Sr₄OBr₆ in P6₃mc, no. 186, migration of the Sr vacancy, ion charge: 2, path: the easiest | ML-HSE06 on a learned potential's paths | migration barrier 1.10 eV
CaZn₂FeP₃O₁₂ in Imma, no. 74, migration of the Ca vacancy, ion charge: 2, path: the easiest | ML-HSE06 on a learned potential's paths | migration barrier 0.98 eV
La2SeS2 in Pnma, Se migration by the interstitial mechanism, charge: 2, path: the easiest | ML-r²SCAN+rVV10 on a learned potential's paths | migration barrier 0.48 eV
Zn₄MgS₅ in P3m1, no. 156, interstitial S diffusion, path: the easiest | ML-HSE06 on a learned potential's paths | migration barrier 0.53 eV
Lu₂SrO₄ in Cmcm, no. 63, migration of the Sr vacancy, ion charge: 2, path: the easiest | ML-HSE06 on a learned potential's paths | migration barrier 1.18 eV
CdS in Fm3̄m, no. 225, interstitial Cd diffusion, ion charge: 2, path: the easiest | ML-HSE06 on a learned potential's paths | migration barrier 0.28 eV
La₂Te₃ in R3̄m, no. 166, migration of the La vacancy, ion charge: 3, path: the easiest | ML-r²SCAN+rVV10 on a learned potential's paths | migration barrier 1.33 eV
V₂PdBaO₇ in Pnma, no. 62, migration of the Pd vacancy, ion charge: 2, path: the easiest | ML-r²SCAN on a learned potential's paths | migration barrier 1.56 eV
CaNa₂GeSe₄ in I4̄2m, no. 121, interstitial Na diffusion, ion charge: 1, path: the easiest | ML-r²SCAN on a learned potential's paths | migration barrier 0.14 eV
Ca₃As₄ in Fdd2, no. 43, migration of the Ca vacancy, path: the easiest | ML-r²SCAN+rVV10 on a learned potential's paths | migration barrier 0.97 eV
SiB₄O₈ in Pmn2₁, no. 31, migration of the B vacancy, ion charge: 3, path: the easiest | ML-HSE06 on a learned potential's paths | migration barrier 2.18 eV
CdSe in P6₃mc, no. 186, migration of the Cd vacancy, ion charge: 2, path: the easiest | ML-r²SCAN+rVV10 on a learned potential's paths | migration barrier 0.79 eV
Ga2N3 in C2/m, Ga migration by the vacancy mechanism, charge: 2, path: the easiest | ML-HSE06 on a learned potential's paths | migration barrier 1.32 eV
In3VO6 in R-3, O migration by the vacancy mechanism, charge: -2, path: the easiest | ML-HSE06 on a learned potential's paths | migration barrier 0.82 eV
K2GdP2S7 in C2, K migration by the interstitial mechanism, charge: 2, path: the easiest | ML-r²SCAN on a learned potential's paths | migration barrier 0.34 eV
ZnGeSb₂ in I4̄2d, no. 122, migration of the Zn vacancy, ion charge: 2, path: the easiest | ML-r²SCAN on a learned potential's paths | migration barrier 1.42 eV
Sc₇B₆C₆N in R3m, no. 160, interstitial N diffusion, path: the easiest | ML-r²SCAN on a learned potential's paths | migration barrier 1.69 eV
Au in I4/mmm, no. 139, interstitial Au diffusion, path: the easiest | ML-r²SCAN on a learned potential's paths | migration barrier 0.11 eV
Au₂ZnO₄ in C2/m, no. 12, migration of the Au vacancy, ion charge: 3, path: the easiest | ML-r²SCAN on a learned potential's paths | migration barrier 1.46 eV
SrBaSi₄O₄N₄ in P1, no. 1, interstitial N diffusion, ion charge: 2, path: the easiest | ML-HSE06 on a learned potential's paths | migration barrier 1.07 eV
Mo₃Tl₂₄SO₄₈ in P2₁, no. 4, migration of the Tl vacancy, ion charge: 3, path: the easiest | ML-HSE06 on a learned potential's paths | migration barrier 1.30 eV
KFr₂I₃ in P3̄m1, no. 164, migration of the K vacancy, ion charge: 1, path: the easiest | ML-r²SCAN+rVV10 on a learned potential's paths | migration barrier 0.67 eV
NbGaO₄ in C2/m, no. 12, migration of the Ga vacancy, ion charge: 3, path: the easiest | ML-HSE06 on a learned potential's paths | migration barrier 1.53 eV
TiZrSr₂O₆ in Fm3̄m, no. 225, interstitial Sr diffusion, ion charge: 2, path: the easiest | ML-r²SCAN on a learned potential's paths | migration barrier 0.94 eV